Predictions of a model fitted to DFT for real and hypothetical materials (not first-principles results):

crystal & space group & case & theory & result \\
\hline
monolayer TiS3 on TaC(100) & - & - & ML-r²SCAN+rVV10 & unrelaxed work of adhesion 0.99 J/m^2 \\
Mn$_4$OF$_8$ & Cc, No. 9 & - & ML-hybrid DFT (HSE06) & predicted E$_g$ 1.96 eV \\
C11H10Br2N4 & C2/c & - & ML-r²SCAN+rVV10 & hole effective mass 6.2 mₑ \\
GeAs$_2$Te$_4$ & R$\bar{3}$m, No. 166 & germanium vacancy (V$_\text{Ge}$) diffusion, ion charge: 2, path: the easiest & ML-HSE06 on a learned potential's paths & E$_{mig}$ 1.65 eV \\